Surrogate-model predictions

- m-HfO2, Al on the Hf sublattice adjacent to one Cu atom in an interstitial position: surrogate HSE06 (remark: shallow levels aren't counted) +2/+1 ionization level above the VBM 0.81 eV
- beta-Si3N4 (P63/m), B_Si-Be_Si complex: surrogate HSE06 (remark: shallow levels aren't counted) ε(-1/-2) measured down from the conduction band edge 4.09 eV
- Al2O3, O-site I with an adjacent O vacancy in the +1 charge state, corundum: ML-predicted r2SCAN long-range migration barrier 4.75 eV
- wurtzite GaN, interstitial Mn beside Fe at a Ga site: ML-predicted HSE06 (remark: shallow levels aren't counted) ε(+3/+2) above the valence band maximum 0.16 eV
- 4H-SiC, B_Si-N_i pair: ML-HSE06 binding energy associated with B_Si(0) + N_i(+1) → B_Si–N_i(+1) 2.83 eV
- monoclinic ZrO2, nearest-neighbour pair of the Sr-on-Zr substitution and the In-on-Zr substitution: ML-predicted HSE06 binding energy in the neutral charge state 0.85 eV
- cuprite Cu2O, Cl_O substitution paired with Zr in place of one Cu atom: ML-estimated HSE06 binding energy (Fermi level at the valence band's top) -0.51 eV
- HfZrO4 (Pc), nearest-neighbor pair of In in place of one Hf atom and Ca at a Zr site, an ordered alloy: ML-HSE06 (remark: shallow levels aren't counted) energy of the 0/-1 transition below the conduction band bottom 4.69 eV
- diamond cubic Si (Fd-3m), Te on Si's site next to interstitial Co: surrogate HSE06 binding energy (positive if they attract) (Te_Si(+1) + Co_i(+1) → Te_Si–Co_i(+2)) -0.22 eV
- alpha-quartz SiO2 (P3221), F on O's site next to interstitial Li: surrogate HSE06 (remark: shallow levels aren't counted) transition level above valence band (0/-2) 7.66 eV
- SiGe, ordered as zinc blende (the real alloy is random), Bi_Ge-Cr_Si pair: ML-HSE06 reaction energy gain for Bi_Ge(+1) + Cr_Si(-1) → Bi_Ge–Cr_Si(0) 0.68 eV